RbLiMo$_3$O$_{10}$ (P$\bar{1}$), (0 1 1) surface by ML-r2SCAN meta-GGA => surface formation energy 0.23 J/m2
Tl$_2$PdBrCl$_5$ (I4mm) by ML-r2SCAN+rVV10 => effective mass of holes 1.32 mₑ
Sc$_4$Ni$_3$Pb$_4$ (Ibam) by ML-r2SCAN meta-GGA => incompressibility 83 GPa
ScTaO$_4$ (Cmc2$_1$) by ML-r2SCAN meta-GGA => static dielectric constant ε$_0$ 29.4
KSr$_4$Sb$_3$ (R$\bar{3}$m), (0001) surface by ML-r2SCAN meta-GGA => E$_{vac}$ − E$_{VBM}$ 2.41 eV
SiO$_2$(01$\bar{1}$1) (P3$_2$21)/Cu$_3$NbSe$_4$(110) (P$\bar{4}$3m) interface by ML-r2SCAN+rVV10 with HSE06 band edges => valence band step from Cu$_3$NbSe$_4$ to SiO$_2$ -3.56 eV
Ba$_2$MnRhO$_6$ (Fm$\bar{3}$m), neutral O vacancy (V$_{O}$), O-rich by ML-r2SCAN meta-GGA => defect formation energy 1.87 eV
amorphous 60.8SiO$_2$-28.7SrO-10.5Al$_2$O$_3$ (mol%) by ML-r2SCAN+rVV10 (remark: a learned potential made the glass) => mass per unit volume 3.05 g/cc
Cu$_2$WTe$_2$Se$_2$ (Fmm2) by ML-HSE06 hybrid DFT => predicted E$_{gap}$ 1.20 eV
LuBi(ScO$_3$)$_2$ (R$\bar{3}$), (11$\bar{2}$0) surface by ML-r2SCAN meta-GGA => E$_{vac}$ − E$_{VBM}$ 5.61 eV
BaCaSc2B24 (Pmm2) by ML-r2SCAN meta-GGA => incompressibility 170 GPa
bilayer Nb3WTe8 by ML-r2SCAN+rVV10 (remark: this method failed a lab check) => work of separation 0.375 J/m2